Machine-learning estimates, not calculations

formula; method; remark; result
Y3TaO7 (010)/Ca2Ta2O7 (100); ML-estimated r²SCAN+rVV10; -; work of separation per unit area 1.65 J/m²
Pd7Se4 (010)/Nb3Si (110); ML-estimated r²SCAN+rVV10; -; work of separation per unit area 3.97 J/m²
Mg (10-10)/YAlO3 (110); ML-estimated r²SCAN+rVV10; this method failed a lab check: work of separation; work of separation per unit area 1.22 J/m²
I4/mmm In(101) on Pnma IrSi(101); ML-estimated r²SCAN+rVV10; -; work of separation per unit area 1.96 J/m²
InF3 (10-14)/rhombohedral GeTe (11-20); ML-estimated r²SCAN+rVV10; -; work of separation per unit area 0.71 J/m²
Ca3VN3 (010)/CaMg2Bi2 (10-11); ML-estimated r²SCAN+rVV10; -; work of separation per unit area 0.92 J/m²
Fe3Al2Si4 (010)/YH2 (111); ML-estimated r²SCAN+rVV10; -; work of separation per unit area 2.07 J/m²
NiTe2 (0001)/BP (100); ML-estimated r²SCAN+rVV10; this method failed a lab check: work of separation; work of separation per unit area 1.19 J/m²
Ta4N5 (001)/TiSi2 (010) [Cmcm]; ML-estimated r²SCAN+rVV10; -; work of separation per unit area 3.19 J/m²
Imma Ca3GeO(110) on Fm-3m Cs2TeBr6(111); ML-estimated r²SCAN+rVV10; -; work of separation per unit area 1.52 J/m²
HfS2 (0001)/AlAsO4 (0001); ML-estimated r²SCAN+rVV10; -; work of separation per unit area 0.38 J/m²
TiRu (100)/t-ZrO2 (100); ML-estimated r²SCAN+rVV10; this method failed a lab check: work of separation; work of separation per unit area 2.27 J/m²
NdSb (100)/Nb3B2 (110); ML-estimated r²SCAN+rVV10; -; work of separation per unit area 2.4 J/m²
W2B (101)/ScSi (010); ML-estimated r²SCAN+rVV10; -; work of separation per unit area 3.83 J/m²
V3Sn (110)/Co2MnGe (110); ML-estimated r²SCAN+rVV10; -; work of separation per unit area 5.01 J/m²
NiB (010)/MoP (0001); ML-estimated r²SCAN+rVV10; -; work of separation per unit area 4.73 J/m²
Li2Te (111)/La2TiO5 (001); ML-estimated r²SCAN+rVV10; -; work of separation per unit area 1.05 J/m²
RuTe2 (110)/AgInS2 (101); ML-estimated r²SCAN+rVV10; -; work of separation per unit area 0.85 J/m²
TiN (001)/rutile-structured IrO2 (101); ML-estimated r²SCAN+rVV10; this method has passed no lab check, and failed one on pairs that react; interface separation energy 2.82 J/m²
Im-3m Cr(100) on P-3m1 ZrTe2(0001); ML-estimated r²SCAN+rVV10; -; work of separation per unit area 1.04 J/m²
I4/mmm SnF4(001) on Pnma PbCl2(100); ML-estimated r²SCAN+rVV10; -; work of separation per unit area 0.21 J/m²
P63/mmc Ti3Al(0001) on Fm-3m TbAs(100); ML-estimated r²SCAN+rVV10; -; work of separation per unit area 2.37 J/m²
Nb3Ge (100)/TiGa3 (112); ML-estimated r²SCAN+rVV10; -; work of separation per unit area 3.43 J/m²
Bi(0001) on AlN(11−20) (wurtzite structure); ML-estimated r²SCAN+rVV10; this method failed its lab check; interface separation energy 0.5 J/m²
SrO2 (001)/RuIn3 (101); ML-estimated r²SCAN+rVV10; -; work of separation per unit area 1.15 J/m²
Au (100)/BaSnF6 (11-20); ML-estimated r²SCAN+rVV10; this method failed a lab check: work of separation; work of separation per unit area 0.38 J/m²
Cu (110)/BaBiO3 (010); ML-estimated r²SCAN+rVV10; this method failed a lab check: work of separation; work of separation per unit area 1.99 J/m²
Ti2InN (10-10)/ZrSi2 (001); ML-estimated r²SCAN+rVV10; -; work of separation per unit area 1.71 J/m²
Ni3Si (111)/PtGe2 (110); ML-estimated r²SCAN+rVV10; -; work of separation per unit area 2.52 J/m²
Ta6S (10-1)/Ti2AlN (0001); ML-estimated r²SCAN+rVV10; -; work of separation per unit area 4.1 J/m²
R-3m RbHoS2(0001) on I4/mmm K2HgO2(110); ML-estimated r²SCAN+rVV10; -; work of separation per unit area 0.25 J/m²
Pnma NiSi(011) on P-31c Ti3O(10-10); ML-estimated r²SCAN+rVV10; -; work of separation per unit area 3.77 J/m²